Rough figures, taken from calculations and perturbed at random.

For the PtS(101)/Si2CN4(100) heterojunction, the E_c(PtS) - E_c(Si2CN4) expected from approximate r2SCAN+rVV10 with HSE06 band edges is -3.04 eV.
Approximate r2SCAN | S in place of Ge or Si at the interface of Si0.75Ge0.25 on Si(110) (1.19×10¹⁴ per cm²) (remark: the alloy is an ordered stand-in) | ΔE vs. main interface site (Si site, atomic layer 5 of Si) | about 0.1 eV
For a system consisting of I41md NbAs(001) on P4/nmm NaMgAs(001) (remark: this method failed a lab check: a barrier's change between two metals on one substrate), the approximate r2SCAN+rVV10 with HSE06 band edges Φ_Bp is 1.6 eV.
What does approximate r2SCAN (VASP, relaxed) give for the ΔΦ_Bn of the Sn-doped a-Y0.33Si0.67/Si contact (sample 4, dopant on Si site 3 in plane 3, with 4 Si neighbors)? 0.02 eV.
Approximate HSE06 puts the complex binding energy for neutral pair from neutral constituents (isolated defects minus complex) for Zr_{La}–Si_{La} in hexagonal La2O3 (P-3m1) (remark: the host may rearrange around Si_La–Zr_La(0); a level of Zr_La(0) may be missing) at about 1.3 eV.
For the AlN/GaN(0001) heterostructure with an interfacial N atom replaced by Se (areal density 2.85 × 10¹⁴ cm⁻²), the ΔE_seg (GaN bulk → interface) expected from approximate r2SCAN is 0.0 eV.
For reference, the approximate r2SCAN+rVV10 with HSE06 band edges E_v(PbI2) - E_v(PtSTe) for a PtSTe/PbI2 heterobilayer (remark: this method failed a lab check: barrier for holes) is about -1.30 eV.
The value we adopt for the approximate r2SCAN (VASP, unrelaxed) ΔΦ_Bn of S for Si in plane 1 (site 2, with 2 Ti and 3 Si as neighbours) at a contact of amorphous Ti0.50Si0.50 on Si, sample 13 is about -0.2 eV.
In the case of N_{O}–C_{O} in ferroelectric orthorhombic HfO2, the E_CBM - E(1-/3-) from approximate HSE06 is 2.59 eV.
